Estimated by a model fitted to DFT

cubic BaMoO₃(100) on an orthorhombic IrSi(011) substrate | ML-predicted r2SCAN+rVV10 | work of separation: 2.19 J m-2
MAX-phase V₂GaC(0001) on a bcc Li(100) substrate | ML-predicted r2SCAN+rVV10 | work of separation: 2.07 J m-2
Al(111) on Y-ended YB2(0001) (aluminium diboride structure) | ML-predicted r2SCAN+rVV10 (remark: this method has passed no lab check, and failed one on pairs that react) | work of separation: 2.4 J m-2
β-Mo₂N(100) on a rhombohedral KDyS₂(101̄4) substrate | ML-predicted r2SCAN+rVV10 (remark: this method failed a lab check: work of separation) | work of separation: 1.24 J m-2
Pm-3m YPt3(100) on C2/m As2Te3(100) | ML-predicted r2SCAN+rVV10 (remark: this method failed a lab check: work of separation) | work of separation: 2.25 J m-2
hexagonal Si₃N₄(0001) on an orthorhombic K₂Se₃(110) substrate | ML-predicted r2SCAN+rVV10 | work of separation: 1.14 J m-2
I4/mmm In(101) on P6222 TaGe2(10-10) | ML-predicted r2SCAN+rVV10 | work of separation: 1.85 J m-2
cubic CaSe(100) on a tetragonal ZnGa₂Te₄(001) substrate | ML-predicted r2SCAN+rVV10 | work of separation: 0.76 J m-2
rhombohedral InSe(0001) on a tetragonal PtS(101) substrate | ML-predicted r2SCAN+rVV10 | work of separation: 0.26 J m-2
orthorhombic Ag₂O₃(110) on an orthorhombic ScAlN₂(010) [wurtzite (10-10)] substrate | ML-predicted r2SCAN+rVV10 | work of separation: 3.46 J m-2
P4mm BaTiO3(100) on F-43m TiNiSn(110) | ML-predicted r2SCAN+rVV10 | work of separation: 1.93 J m-2
P63/mmc Mg(0001) on Pm-3m TmAu(100) | ML-predicted r2SCAN+rVV10 | work of separation: 2.05 J m-2
orthorhombic K₂PtS₂(011) on a trigonal BaSb₂O₆(112̄0) substrate | ML-predicted r2SCAN+rVV10 | work of separation: 0.65 J m-2
rhombohedral LaCuO₃(112̄0) on a perovskite LaRhO₃(100) substrate | ML-predicted r2SCAN+rVV10 (remark: this method failed a lab check: work of separation) | work of separation: 3.23 J m-2
rhombohedral ScBO₃(101̄1) on a hexagonal WS₂(0001) substrate | ML-predicted r2SCAN+rVV10 | work of separation: 0.27 J m-2
P4/mmm NbIr(100) on I4/mcm KInTe2(211) | ML-predicted r2SCAN+rVV10 (remark: this method failed a lab check: work of separation) | work of separation: 2.12 J m-2
β-Mo₂N(001) on a tetragonal BaZrN₂(001) substrate | ML-predicted r2SCAN+rVV10 (remark: this method failed a lab check: work of separation) | work of separation: 0.92 J m-2
hcp Tl(101̄1) on a trigonal MgCl₂(0001) substrate | ML-predicted r2SCAN+rVV10 (remark: this method failed a lab check: work of separation) | work of separation: 0.24 J m-2
TiAl(101) on Sr-ended SrMoO3(001) (cubic perovskite structure) | ML-predicted r2SCAN+rVV10 (remark: this method has passed no lab check, and failed one on pairs that react) | work of separation: 1.26 J m-2
rock-salt InTe(100) on a half-Heusler LiZnN(100) substrate | ML-predicted r2SCAN+rVV10 (remark: this method failed a lab check: work of separation) | work of separation: 0.69 J m-2
perovskite Ti₃AlC(100) on a hexagonal PrBr₃(101̄1) substrate | ML-predicted r2SCAN+rVV10 (remark: this method failed a lab check: work of separation) | work of separation: 0.84 J m-2
cubic ScS(100) on a chalcopyrite CuAlTe₂(001) substrate | ML-predicted r2SCAN+rVV10 (remark: this method failed a lab check: work of separation) | work of separation: 0.44 J m-2
cubic SrMg(111) on a rhombohedral CrI₃(0001) substrate | ML-predicted r2SCAN+rVV10 (remark: this method failed a lab check: work of separation) | work of separation: 0.79 J m-2
cubic Ir(111) on a Heusler Co₂MnSn(100) substrate | ML-predicted r2SCAN+rVV10 | work of separation: 5.06 J m-2